Surrogate-model predictions

When I4/m Ti5Te4(110) on I4/mmm Hf3Te2(001) is calculated with ML-predicted r2SCAN+rVV10, the work of separation W_sep is 0.36 J/m^2.

When Sr(001) on YSi(111) (CrB structure) is calculated with ML-predicted r2SCAN+rVV10 (remark: this method has passed no lab check, and failed one on pairs that react), the work of separation W_sep is 1.08 J/m^2.